Values estimated by a neural network for known or invented materials (not calculations)

Task: estimate the ML-r2SCAN, averaged at 300 K, over all directions result for HfCdGePbO₆ [R-3].
Answer: average hole effective mass 1.65 m0

Q: What does ML-r2SCAN+rVV10 give for amorphous Hf₀.₄₂Ta₀.₃₄Ti₀.₂₄O₂.₁₇ (remark: a learned potential made the glass)?
A: The E is 120 GPa.

Task: estimate the ML-r2SCAN+rVV10 result for bilayer NiTe (remark: this method failed a lab check).
Answer: work of adhesion (Wad) 0.607 J/m^2

Task: estimate the ML-r2SCAN+rVV10 result for the Ce (001)–YF₃ (010) interface (remark: this method failed a lab check).
Answer: separation work 0.65 J/m^2

Task: estimate the ML-r2SCAN meta-GGA result for Ca₂CuPdSi₄ [Amm2].
Answer: enthalpy of formation -0.53 eV/atom

Q: What does ML-r2SCAN meta-GGA give for Si₃DyN₄ [Cmmm] (remark: without LO-TO splitting)?
A: The highest-frequency Γ mode without LO–TO splitting is 978 cm⁻¹.

Q: What does ML-r2SCAN meta-GGA give for a Ti₃In/a-SiO₂ stack (remark: a learned potential made the glass; this method failed a lab check)?
A: The effective metal work function is 4.00 eV.

Task: estimate the ML-HSE06 hybrid DFT result for NiPdO₃ [R-3].
Answer: enthalpy of formation -0.81 eV/atom

Q: What does ML-HSE06 hybrid DFT give for MgCd₂P₂ [P-3m1]?
A: The optical dielectric constant is 10.9.

Q: What does ML-r2SCAN meta-GGA give for Nb3Ge2Bi2Te9 [R-3]?
A: The predicted band gap is 0.00 eV.

Task: estimate the ML-RPBE result for titanium mononitride (100) [Fm-3m].
Answer: RPBE ΔE_ads(*H) 0.37 eV

Task: estimate the ML-DD-RSH-CAM result for O vacancy in Y2Cr3O12 [Pbcn] (remark: further charges may be stable).
Answer: transition level ε(-1/0) measured from the VBM 5.62 eV

Q: What does an ML model of a learned potential give for amorphous Ge₂₆S₇₄?
A: The specific mass is 2.27 g cm⁻³.

Task: estimate the ML-r2SCAN meta-GGA result for Hf₃Zr₉Rh₂Se₄ [P2/m].
Answer: enthalpy of formation -0.87 eV/atom

Q: What does ML-r2SCAN meta-GGA give for Ge₂NbO₆ [C2/c]?
A: The enthalpy of formation is -2.09 eV/atom.

Q: What does ML-HSE06 hybrid DFT give for α-uranium oxide tetrafluoride?
A: The optical dielectric constant is 2.42.

Task: estimate the ML-r2SCAN meta-GGA result for a V₃Bi/a-SiO₂ stack (remark: a learned potential made the glass).
Answer: ideal work of separation with unrelaxed surfaces 0.14 J/m^2

Q: What does ML-r2SCAN meta-GGA give for PdSnBi (110) [P4mm]?
A: The electron work function is 4.25 eV.

Task: estimate the ML-HSE06 with spin–orbit coupling result for a GaSb₀.₉₃₇₅As₀.₀₆₂₅/In₀.₅₆₂₅Ga₀.₄₃₇₅As₀.₁₂₅P₀.₈₇₅ heterostructure, pseudomorphic on GaAs₀.₁₂₅Sb₀.₈₇₅(001) (remark: this method failed a lab check).
Answer: VBM of GaAs₀.₀₆₂₅Sb₀.₉₃₇₅ relative to In₀.₅₆₂₅Ga₀.₄₃₇₅As₀.₁₂₅P₀.₈₇₅ 0.64 eV

Q: What does ML-HSE06 hybrid DFT give for CH₃O₇PrS (110) [P4₃] (from the bulk band edges) (remark: 4f levels left out)?
A: The ionization potential is 8.39 eV.

Task: estimate the ML-r2SCAN+U result for BaMgNi₅O₁₀ [P2₁] (for T = 300 K).
Answer: isotopically pure lattice thermal conductivity 8.5 W/(m K)

Task: estimate the ML-r2SCAN meta-GGA result for a neutral C vacancy (V_C) in Ta₉Pt₃C₅ [I4mm] (C-rich regime).
Answer: ΔEf 1.51 eV

Task: estimate the ML-r2SCAN meta-GGA result for amorphous SiO2/HfO2 with an oxide layer of 75% Lu and 25% Ba (remark: a learned potential made the glass; this method failed a lab check; the HfO2 is largely crystalline).
Answer: ΔVth -0.580 V

Task: estimate the ML-r2SCAN+rVV10 result for Pbcn Mo2C(101) on Fd-3m MgCu2(110) (remark: this method failed a lab check).
Answer: ideal work of separation (W_sep) 3.52 J/m^2